Properties predicted by machine learning

[ML-DFT-r2SCAN] Lu3Ca on top of Al2O3 (remark: a learned potential made the glass; this method failed a lab check): WF_eff = 3.29 eV
[ML-DFT-r2SCAN] Li2MgHfS4 (I-4m2), Li and Hf on each other's sites, charge: 0: antisite pair formation energy (nearby sites) = 0.77 eV